Properties predicted by machine learning for known or invented materials

| Formula | Symmetry | Case | Theory | Remark | Result |
|---|---|---|---|---|---|
| a-Nb₂O₅–Y₂O₃ (83 mol% Nb₂O₅, 17 mol% Y₂O₃) | - | - | ML-r2SCAN+rVV10 | a learned potential made the glass | Young's modulus of elasticity 74 GPa |
| aluminum nitride/In₀.₁₈₇₅Al₀.₄₃₇₅Ga₀.₃₇₅N heterojunction, coherently strained to (0001)-oriented GaN | - | - | ML-HSE06 + spin-orbit coupling | this method failed a lab check | conduction band offset ΔE_c (positive if lower in AlN) -1.42 eV |
| orthorhombic Rb₂Se₅ | P2₁2₁2₁ | (001) surface plane, from the bulk band edges | ML-r2SCAN+rVV10 | - | valence band maximum below the vacuum level 4.35 eV |
| tetragonal Cu₂MgSiTe₄ | I-42m | (101) surface plane, from the bulk band edges | ML-HSE06 | - | valence band maximum below the vacuum level 5.49 eV |
| Ni7MnO8 | Fm-3m | - | ML-r2SCAN | without LO-TO splitting | highest optical phonon frequency at Γ 557 cm⁻¹ |
| triclinic SnTi₆S₁₃ | P-1 | - | ML-r2SCAN | - | lattice contribution to the thermal conductivity at room temperature (directional average, single isotope per element, r2SCAN + BTE) 1.87 W/mK |
| triclinic AgTiTaO₅ | P-1 | (001) surface plane | ML-r2SCAN | - | valence band maximum below the vacuum level 6.30 eV |
| Hf | P6/mmm | dilute Te solute | ML-r2SCAN | - | impurity solution energy relative to its pure element -0.30 eV |